Surrogate-model predictions.

When GaCu5 (P6/mmm) is calculated with ML-r2SCAN, the resistivity at 300 K is 5.4 μΩ cm.

When Ni$_2$C (Pnnm, no. 58) is calculated with ML-PBEsol, the resistivity at 300 K is 13.9 μΩ cm.

We ran ML-r2SCAN on ZrNbBeB$_3$ (P3m1, no. 156) and found that its resistivity at 300 K is 11.1 μΩ cm.

We ran ML-r2SCAN on Sr6Mg2N (Fm-3m) and found that its resistivity at 300 K is 47 μΩ cm.

When Ta3Ru (P42/n) is calculated with ML-PBEsol, the resistivity at 300 K is 41.7 μΩ cm.

When Ce$_3$Mg$_4$Au$_4$ (Immm, no. 71) is calculated with ML-r2SCAN, the resistivity at 300 K is 63 μΩ cm.

When Ba$_4$PtAg (C2/c, no. 15) is calculated with ML-r2SCAN, the resistivity at 300 K is 76 μΩ cm.

We ran ML-r2SCAN on PtGeBi (P2$_1$3, no. 198) and found that its resistivity at 300 K is 36.3 μΩ cm.

We ran ML-PBEsol on HfZr$_3$Ga$_3$Fe (R-3m, no. 166) and found that its resistivity at 300 K is 104 μΩ cm.

When SrYGe$_4$ (I-4m2, no. 119) is calculated with ML-r2SCAN, the resistivity at 300 K is 48 μΩ cm.

When La$_5$GeBiTe$_2$As$_5$ (Pmmm, no. 47) is calculated with ML-r2SCAN, the resistivity at 300 K is 44.7 μΩ cm.

When NbGe (Pmma, no. 51) is calculated with ML-PBEsol+SOC, the resistivity at 300 K is 45.5 μΩ cm.

We ran ML-PBEsol on CaCo2C2 (I4/mmm) and found that its resistivity at 300 K is 15.4 μΩ cm.

We ran ML-PBEsol on Hf$_5$Te$_4$ (I4/m, no. 87) and found that its resistivity at 300 K is 65 μΩ cm.

We ran ML-r2SCAN on Sc3FeGa3 (C2/m) and found that its resistivity at 300 K is 109 μΩ cm.

When Sc$_3$SiPN$_3$ (P4/nmm, no. 129) is calculated with ML-PBEsol+SOC, the resistivity at 300 K is 22.0 μΩ cm.

We ran ML-r2SCAN on CaCo2B2C (I4/mmm) and found that its resistivity at 300 K is 23.0 μΩ cm.

When Zr$_5$Sc$_3$GaSn$_2$CN$_2$ (Amm2, no. 38) is calculated with ML-PBEsol, the resistivity at 300 K is 56 μΩ cm.

We ran ML-PBEsol on LiZnNi$_2$H$_6$ (Fm-3m, no. 225) and found that its resistivity at 300 K is 4.8 μΩ cm.

We ran ML-r2SCAN on Zr$_5$Ir$_2$Bi$_2$ (Cmce, no. 64) and found that its resistivity at 300 K is 136 μΩ cm.

We ran ML-PBEsol on CoSe$_2$ (Pnma, no. 62) and found that its resistivity at 300 K is 74 μΩ cm.

We ran ML-r2SCAN on ScAg$_2$ (I4/mmm, no. 139) and found that its resistivity at 300 K is 9.3 μΩ cm.

When Ti$_8$AlGa$_3$N$_4$ (Pmc2$_1$, no. 26) is calculated with ML-r2SCAN, the resistivity at 300 K is 37.8 μΩ cm.

When Sc2RhSb (Cmcm) is calculated with ML-r2SCAN, the resistivity at 300 K is 49 μΩ cm.